Estimates, from a fitted model

Table. ML-estimated band gap [electron volts].
Ti0.8P0.2O2 3.17
Cs5Sm3Ge5S17 2.95
strontium titanium tin oxide (SrTi0.98Sn0.02O3) 3.21
sodium lithium titanium selenide (Na3LiTiSe4) 2.27
SiAs0.25Sb0.75 (C2/m) 1.21
cesium barium niobium selenide (Cs2BaNb2Se11) 1.51
yttrium platinum oxide (Y2Pt2O7) 2.01
zinc cadmium phosphide (Zn1.88Cd1.12P2) 1.06
barium strontium manganese antimonide (Ba0.94Sr0.06Mn2Sb2) 0.39
Ag9 Co2 In4 S15 Sb1 1.58
strontium mercury niobium sulfide (Sr3HgNb2S9) 1.73
indium gallium phosphide (In0.45Ga0.55P) (F-43m) 1.96
Bi1 O1 Se1 Zn1 1.12
niobium thallium yttrium chloride (Nb6Tl2YCl18) 1.19
cesium cadmium selenide (Cs2CdSe2) 3.13
CuSbPbSe2.08S0.92 0.97